Surrogate-model predictions for known or invented materials

Calculations on amorphous Sb19In7Se74 with ML-r2SCAN+rVV10 (remark: a learned potential made the glass) yield a density ρ of 5.0 g/cc.